Note: every value here is a machine-learned estimate of the named method's result; none was calculated or measured. Some random noise has been added.

According to ML-predicted DFT-r2SCAN, the segregation energy (dopant energy at the best interface site minus that inside the semiconductor) for Ag at an interstitial site where cobalt monosilicide meets SiGe (110) (remark: an idealized interface) equals -2.12 eV.
For the binding energy E$_{b}$ for neutral defects (energy cost of separating the pair) for a vacancy of O next to Pd on N's site in Si2N2O (Cmc21), the ML-predicted DFT-HSE06 value is 2.6 eV.
Here the dopant segregation energy (best interface site relative to the semiconductor interior, negative if the interface is preferred) for an interstitial Ti atom at the plane of contact between Pt3Pb and silicon (001) (remark: an idealized interface) is given by ML-predicted DFT-r2SCAN as about -2.0 eV.
The full dissociation energy (cost of separating the cluster into a vacancy and individual dopants, all neutral) for the vacancy-dopant cluster Te3V in silicon-I, according to ML-predicted DFT-HSE06, is 8.70 eV.
For O occupying one Se site and an added Al atom on top of the layer in adjacent positions in the single-layer tungsten diselenide lattice, the ML-predicted DFT-HSE06 binding energy (cost of moving the two defects far apart, all species neutral) is about 1.37 eV.
If ML-predicted DFT-HSE06 is used for interstitial Co next to interstitial Ti in rhombohedral LaAlO3 (R-3c), the resulting pair binding energy (neutral defects, isolated defects minus complex) is 0.7 eV.
Q: What is the ML-predicted DFT-r2SCAN segregation energy (energy change on moving the dopant from inside the semiconductor to its most stable interface site) for La2Ni3 on silicon (110) with a single B atom replacing Si at the interface (remark: an idealized interface)? A: about -0.5 eV.
For the trap binding energy (last interstitial only, all species neutral, positive if trapped) of an extra Nb atom between lattice sites bound to a vacancy with one N on neighbouring lattice sites in diamond-cubic Ge (Fd-3m), ML-predicted DFT-HSE06 yields about 4.38 eV.
In this work, the neutral-interstitial binding energy for a single Ru interstitial added to the vacancy-dopant cluster Mg2V in diamond-cubic Ge (Fd-3m) at the ML-predicted DFT-HSE06 level is 2.1 eV.
Checked the ML-predicted DFT-r2SCAN interfacial segregation energy (energy at the preferred interface site, taking the semiconductor interior as zero) for the ZrMo2/silicon (110) interface with one Se atom in place of a host Si atom (remark: an idealized interface) and got -2.4 eV.
If ML-predicted DFT-r2SCAN is used for interstitial W at the junction of Nb3Au2 (relaxed from COD 1510447) and SiGe (110) (remark: an idealized interface), the resulting segregation energy (negative when the best interface site is more stable than a site inside the semiconductor) is -3.6 eV.
At the ML-predicted DFT-HSE06 level, the pairing energy (isolated neutral defects minus neutral pair, positive if bound) for a vacant Se site immediately neighbouring the Sr-on-Mo substitution in single-layer molybdenum diselenide is about 2.9 eV.
The predicted work of separation for indium (101) on Mo-terminated dimolybdenum boride (001) with 5.4e14 atoms/cm² of Cl trapped beneath the film (remark: this method has passed no lab check, and failed one on pairs that react), using ML-predicted r2SCAN+rVV10, is about 0.80 J m-2.
Our ML-predicted DFT-r2SCAN estimate of the relaxed adhesion energy (work per area to split the interface, minimized over which surface keeps the impurity) for the nickel (001)/magnesium oxide (001) interface with O at a dose of 7.6e14 cm^-2 (remark: not checked against measurements) is 0.9 J m-2.
